Estimated by a model fitted to DFT

Within ML-predicted r2SCAN+rVV10, Nb3Te(110) on a NbSb2(001) substrate is found to have a work of interfacial separation of 3.6 J m-2.
Within ML-predicted r2SCAN+rVV10, CaAg(001) on a Pa(101) substrate is found to have a work of interfacial separation of 2 J m-2.
Pmmn RuB2(001) on Cmcm InBr(010) was studied in ML-predicted r2SCAN+rVV10 (remark: this method failed a lab check: work of separation), where its work of interfacial separation equals 1.5 J m-2.
YAlO3(001) on an InP(110) substrate was studied in ML-predicted r2SCAN+rVV10, where its work of interfacial separation equals 0.9 J m-2.
Within ML-predicted r2SCAN+rVV10, P42/mnm IrO2(101) on Pm-3m Cu3Au(111) is found to have a work of interfacial separation of 2.2 J m-2.
Li(100) on a Ti3InN(100) substrate was studied in ML-predicted r2SCAN+rVV10, where its work of interfacial separation equals 1.6 J m-2.
Within ML-predicted r2SCAN+rVV10, Nb3Ge(111) on a K(111) substrate is found to have a work of interfacial separation of 1 J m-2.
Within ML-predicted r2SCAN+rVV10, SnSe(010) [Cmcm] on a CaCl2(100) substrate is found to have a work of interfacial separation of 0.2 J m-2.
Pnma MoGe2(100) on I41md NbAs(001) was studied in ML-predicted r2SCAN+rVV10, where its work of interfacial separation equals 3.9 J m-2.
LaGa2(0001) on a HgPo(100) substrate was studied in ML-predicted r2SCAN+rVV10, where its work of interfacial separation equals 2.4 J m-2.
Within ML-predicted r2SCAN+rVV10, PdCoO2(01-12) on a CoSn2(101) substrate is found to have a work of interfacial separation of 1.7 J m-2.
Within ML-predicted r2SCAN+rVV10, Cr3Si(100) on a ScGe(111) substrate is found to have a work of interfacial separation of 3.2 J m-2.
Zr2Ni(211) on a VRh3(100) substrate was studied in ML-predicted r2SCAN+rVV10, where its work of interfacial separation equals 4.9 J m-2.
Within ML-predicted r2SCAN+rVV10, Ni3Se2(01-12) on a TiSi2(010) [Fddd] substrate is found to have a work of interfacial separation of 2.5 J m-2.
Within ML-predicted r2SCAN+rVV10, Pm-3m YAg(100) on Pna21 CdP2(100) (remark: this method failed a lab check: work of separation) is found to have a work of interfacial separation of 1.9 J m-2.
Sn(100) on an AuSn(10-11) substrate was studied in ML-predicted r2SCAN+rVV10, where its work of interfacial separation equals 1.3 J m-2.
NdGa2(10-12) on a Ti2C(110) substrate was studied in ML-predicted r2SCAN+rVV10, where its work of interfacial separation equals 3.5 J m-2.
Within ML-predicted r2SCAN+rVV10, MgAu(100) on a Mo2C(010) substrate is found to have a work of interfacial separation of 2.9 J m-2.
Within ML-predicted r2SCAN+rVV10, I4/mmm TiAl3(112) on I4/mcm Ta5Ge3(101) is found to have a work of interfacial separation of 3.3 J m-2.
PtAl(111) on a Mo(111) substrate was studied in ML-predicted r2SCAN+rVV10, where its work of interfacial separation equals 4.5 J m-2.
Within ML-predicted r2SCAN+rVV10, Im-3m Ir3Ge7(100) on F-43m ZnS(100) (remark: this method failed a lab check: work of separation) is found to have a work of interfacial separation of 1.1 J m-2.
MgTi2O5(110) on an AlInN2(010) [wurtzite (10-10)] substrate was studied in ML-predicted r2SCAN+rVV10, where its work of interfacial separation equals 2.1 J m-2.
Within ML-predicted r2SCAN+rVV10, Ta2AlC(0001) on a SrAgP(10-10) substrate (remark: this method failed a lab check: work of separation) is found to have a work of interfacial separation of 2.5 J m-2.
Au(001) on CaTiO3(100) (orthorhombic perovskite structure) was studied in ML-predicted r2SCAN+rVV10 (remark: this method failed a lab check: a work of adhesion's change between two substrates), where its work of separation (WoS) equals 0.8 J m-2.